# Neural-network predictions for known or invented materials

ML-r2SCAN meta-GGA gives a LiRuO3(01-12) slab (R3c) a DFT-r2SCAN CH3 adsorption energy of -0.12 eV.

ML-r2SCAN meta-GGA predicts that Sc2Si (I4/mcm) has a bulk modulus B_0 of 84 GPa.

ML-r2SCAN meta-GGA gives Sr3Mg7V4Bi2Pd (P3m1) an estimated band gap of 0.00 eV.

ML-r²SCAN+rVV10 predicts that RbHg2As4S6Cl2O (P-1) (remark: without LO-TO splitting) has an ω_max(Γ) of 633 1/cm.

ML-r2SCAN meta-GGA predicts that amorphous Ta2O5–GeO2 (36.1 mol% Ta2O5, 63.9 mol% GeO2) (remark: a learned potential made the glass) has a static relative permittivity ε_r of 11.7.

ML-r²SCAN+rVV10 predicts that the monolayer HfS2/Ag(111) interface has an unrelaxed work of adhesion of 0.74 J/m2.

ML-r²SCAN+rVV10 predicts that an Ag2Te5Pt(10-12) slab (P-3m1) has a surface energy γ of 0.49 J/m2.

ML-r2SCAN meta-GGA gives Ta26CuC27 (Fm-3m) a shear modulus G of 221 GPa.